ruthenium copper nitride (Ru4CuN5) (P4/mmm) was studied in ML-r²SCAN, where its plasma frequency equals 5.08 eV.
the Ta-V-W compound Ta2V3W (C2/m) was studied in ML-r²SCAN, where its plasma frequency equals 3.66 eV.
Within ML-r²SCAN, the La-Y-Ru compound LaY2Ru (P4/mmm) is found to have a plasma frequency of 3.80 eV.
F5 K2 Na1 O1 Ti1 (I4) was studied in ML-r²SCAN, where its hole mass equals 10.6 m_e.
In0.1875Ga0.8125P/Hg0.0625Zn0.9375Se on ZnSe(001) was studied in ML-HSE06 with spin–orbit coupling (remark: this method failed a lab check), where its hole barrier from the first layer into the second equals 0.38 eV.
europium magnesium oxide (Eu2MgO) (R-3m) was studied in ML-r²SCAN, where its resistivity at 300 K equals 36.2 μΩ cm.
the La-Co-Pt-Au compound La15Co6Pt8Au2 (Imm2) was studied in ML-HSE, where its predicted band gap equals 0.00 eV.
Within ML-r²SCAN with HSE06 band edges, a H interstitial defect in O9 Te2 V2 (P21/c) (remark: further charges may be stable) is found to have a transition level above valence band (+1/0) of 2.05 eV.